Neither calculated nor measured, every value below is a machine-learned model's estimate of what the named method would find. Some random noise has been added.

According to ML-predicted r2SCAN+rVV10, the relaxed film-substrate work of separation for the Co(0001)/Ti-ended Mn5Si3-type Ti5Si3(0001) interface with 10.5 atoms of B per square nanometre (remark: this method has passed no lab check, and failed one on pairs that react) equals 3.74 J/m2.
The predicted binding energy of the added interstitial for an interstitial Au atom bound to a vacancy with two Se on neighbouring lattice sites in Ge (Fd-3m) (remark: all defects neutral), using ML-predicted HSE06, is 3.3 eV.
System: a defect pair in SiGe, ordered as zinc blende (the real alloy is random) with In on the Si sublattice next to the Re_Si substitutional defect; functional: ML-predicted HSE06; pairing energy (isolated neutral defects minus neutral pair, positive if bound): 0.3 eV.
The ML-predicted r2SCAN functional places the work of separation after relaxation for the RuAl(110)/VC(110) (rock salt structure) interface after the addition of S at 0.33 monolayer coverage (remark: not checked against measurements) at 1.2 J/m2.
In the ML-predicted r2SCAN description of an interface holding H at an areal density of 9.0 nm^-2 between TiN(001) and Mo-ended Mo2B(001) (CuAl2 structure) (remark: not checked against measurements), the work of separation is 0.81 J/m².
Note that the ML-predicted HSE06 pair binding energy (neutral charge states, negative if unbound) for monolayer MoTe2 with the Be_Te substitutional defect sitting right next to an extra Co atom on the monolayer is about 1.1 eV.
Going by ML-predicted HSE06, the binding energy (energy released when two neutral defects form a neutral pair) for a defect pair in rutile SnO2 with As at a site normally held by Sn next to one S atom in an interstitial position should be 2.0 eV.
